{"compound": "BaPd2Zn3", "space_group": "P6/mmm", "method": "ML-r2SCAN", "energy of formation [eV/atom]": -0.5}
{"compound": "orthorhombic HfTi10V2Mo9", "space_group": "Cmmm, no. 65", "method": "ML-r2SCAN", "energy of formation [eV/atom]": 0.0}
{"compound": "tetragonal BaMg2Ir2", "space_group": "I4/mmm, no. 139", "method": "ML-r2SCAN", "energy of formation [eV/atom]": -0.3}
{"compound": "Cd4TlBiAs4", "space_group": "P2/m", "method": "ML-r²SCAN+rVV10", "energy of formation [eV/atom]": -0.1}
{"compound": "tetragonal YPd4As2", "space_group": "P4_2/mnm, no. 136", "method": "ML-r2SCAN", "energy of formation [eV/atom]": -0.8}
{"compound": "monoclinic Li4Sr2MgSn2N6", "space_group": "C2/m, no. 12", "method": "ML-r2SCAN", "energy of formation [eV/atom]": -0.6}
{"compound": "MgSO4", "space_group": "R-3c", "method": "ML-r2SCAN", "energy of formation [eV/atom]": -2.0}
{"compound": "trigonal LaSc3Pd3Ru", "space_group": "P-3, no. 147", "method": "ML-r2SCAN", "energy of formation [eV/atom]": -0.7}